ML estimates for known or invented materials.

1. silver (100)/monolayer lead iodide junction: ML-r²SCAN+rVV10 ideal work of separation (unrelaxed) 0.40 J/m2
2. Ti2CCl2/monolayer h-BN junction: ML-r²SCAN+rVV10 ideal work of separation (unrelaxed) 0.26 J/m2
3. monolayer MoSi2N4 on Os(0001): ML-r²SCAN+rVV10 ideal work of separation (unrelaxed) 0.45 J/m2
4. palladium (110)/monolayer bismuth oxyiodide junction: ML-r²SCAN+rVV10 ideal work of separation (unrelaxed) 1.08 J/m2
5. rhenium (10-10)/monolayer platinum disulfide junction: ML-r²SCAN+rVV10 ideal work of separation (unrelaxed) 4.49 J/m2
6. monolayer α-In2Se3 (tetrahedral In down) on Co(0001): ML-r²SCAN+rVV10 ideal work of separation (unrelaxed) 2.00 J/m2
7. tantalum disulfide/monolayer tungsten diselenide junction: ML-r²SCAN+rVV10 ideal work of separation (unrelaxed) 0.35 J/m2
8. monolayer HfS2 on Ti(11-20): ML-r²SCAN+rVV10 ideal work of separation (unrelaxed) 3.75 J/m2
9. monolayer Bi2Se3 on Tl(10-10): ML-r²SCAN+rVV10 ideal work of separation (unrelaxed) 0.49 J/m2
10. vanadium nitride (100)/monolayer platinum disulfide junction: ML-r²SCAN+rVV10 ideal work of separation (unrelaxed) 0.95 J/m2
11. monolayer ZrNCl on Co(10-10): ML-r²SCAN+rVV10 ideal work of separation (unrelaxed) 0.44 J/m2
12. tantalum nitride (100)/monolayer phosphorene junction: ML-r²SCAN+rVV10 ideal work of separation (unrelaxed) 2.99 J/m2
13. monolayer ZrS3 on Sb(0001): ML-r²SCAN+rVV10 ideal work of separation (unrelaxed) 0.28 J/m2
14. arsenic (0001)/monolayer bismuth oxybromide junction: ML-r²SCAN+rVV10 ideal work of separation (unrelaxed) 0.24 J/m2
15. monolayer MoSSe (S side down) on Au(100): ML-r²SCAN+rVV10 ideal work of separation (unrelaxed) 0.76 J/m2
16. monolayer GeSe on Ru(0001): ML-r²SCAN+rVV10 ideal work of separation (unrelaxed) 2.51 J/m2
17. monolayer GeS on 1T-TaSe2: ML-r²SCAN+rVV10 ideal work of separation (unrelaxed) 0.32 J/m2
18. HfSiS/monolayer germanium monosulfide junction: ML-r²SCAN+rVV10 ideal work of separation (unrelaxed) 0.32 J/m2
19. monolayer InSe on TiSe2: ML-r²SCAN+rVV10 ideal work of separation (unrelaxed) 0.24 J/m2
20. monolayer BiOCl on Ni(100): ML-r²SCAN+rVV10 ideal work of separation (unrelaxed) 0.72 J/m2
21. thallium (0001)/monolayer gallium telluride junction: ML-r²SCAN+rVV10 ideal work of separation (unrelaxed) 0.37 J/m2
22. molybdenum disilicide (110)/monolayer antimony telluride junction: ML-r²SCAN+rVV10 ideal work of separation (unrelaxed) 1.23 J/m2
23. palladium (111)/monolayer molybdenum ditelluride junction: ML-r²SCAN+rVV10 ideal work of separation (unrelaxed) 1.59 J/m2
24. molybdenum (110)/monolayer indium monoselenide junction: ML-r²SCAN+rVV10 ideal work of separation (unrelaxed) 4.13 J/m2
25. nickel disilicide (111)/monolayer molybdenum diselenide junction: ML-r²SCAN+rVV10 ideal work of separation (unrelaxed) 0.39 J/m2
26. niobium carbide (100)/monolayer platinum disulfide junction: ML-r²SCAN+rVV10 ideal work of separation (unrelaxed) 1.12 J/m2
27. Ti2CCl2/monolayer germanium monosulfide junction: ML-r²SCAN+rVV10 ideal work of separation (unrelaxed) 0.25 J/m2
28. tungsten (110)/monolayer gallium selenide junction: ML-r²SCAN+rVV10 ideal work of separation (unrelaxed) 1.78 J/m2
29. Ti2CCl2/monolayer zirconium diselenide junction: ML-r²SCAN+rVV10 ideal work of separation (unrelaxed) 0.24 J/m2
30. titanium nitride (110)/monolayer WSi2N4 junction: ML-r²SCAN+rVV10 ideal work of separation (unrelaxed) 0.68 J/m2
31. palladium (110)/monolayer hafnium diselenide junction: ML-r²SCAN+rVV10 ideal work of separation (unrelaxed) 1.41 J/m2